Estimated by a model fitted to DFT

At the surrogate r2SCAN+rVV10 level, hexagonal aluminum nitride (10-10) on tetragonal thulium oxyiodide (001) shows a work of separation per unit area of 0.33 J/m2.
At the surrogate r2SCAN+rVV10 level, tetragonal Pd4Se (110) on monoclinic strontium metaniobate (010) (remark: this method failed a lab check: work of separation) shows a work of separation per unit area of 1.24 J/m2.
At the surrogate r2SCAN+rVV10 level, tetragonal V3B2 (100) on Pu2C3-type yttrium sesquicarbide (100) shows a work of separation per unit area of 4.12 J/m2.
According to surrogate r2SCAN+rVV10, F-43m SiGe(110) on C2/c Y2MoO6(110) has a work of separation per unit area of 0.68 J/m2.
At the surrogate r2SCAN+rVV10 level, orthorhombic antimony trisulfide (100) on antifluorite sodium oxide (110) shows a work of separation per unit area of 0.62 J/m2.
According to surrogate r2SCAN+rVV10, tetragonal zirconium trialuminide (101) on cubic titanium nitride (100) has a work of separation per unit area of 1.76 J/m2.
According to surrogate r2SCAN+rVV10, monoclinic bismuth disulfide (110) on cubic cadmium telluride (110) has a work of separation per unit area of 0.49 J/m2.
According to surrogate r2SCAN+rVV10, Pm-3m TmIn3(110) on R-3m KLaO2(0001) (remark: this method failed a lab check: work of separation) has a work of separation per unit area of 0.45 J/m2.
According to surrogate r2SCAN+rVV10, tin (100) on a N-terminated Ti3AlN (111) substrate (remark: this method has passed no lab check, and failed one on pairs that react) has an interface separation energy of 1.55 J/m2.
According to surrogate r2SCAN+rVV10, Pm-3m TaIr3(100) on Pnma Sr2Ge(010) (remark: this method failed a lab check: work of separation) has a work of separation per unit area of 3.12 J/m2.
At the surrogate r2SCAN+rVV10 level, hexagonal LaCu2 (0001) on hcp osmium (10-10) shows a work of separation per unit area of 3.86 J/m2.
According to surrogate r2SCAN+rVV10, α-Ga (111) on hexagonal tungsten mononitride (10-12) has a work of separation per unit area of 3.32 J/m2.
According to surrogate r2SCAN+rVV10, tetragonal niobium arsenide (103) on hexagonal strontium (10-11) has a work of separation per unit area of 1.79 J/m2.
At the surrogate r2SCAN+rVV10 level, indium monoselenide (0001) [P6_3/mmc] on olivine-type calcium orthogermanate (100) shows a work of separation per unit area of 0.36 J/m2.
At the surrogate r2SCAN+rVV10 level, hexagonal aluminum diboride (0001) on hexagonal cadmium (0001) shows a work of separation per unit area of 1.14 J/m2.
At the surrogate r2SCAN+rVV10 level, hexagonal Nb3S4 (10-10) on hexagonal rhenium (10-10) shows a work of separation per unit area of 2.33 J/m2.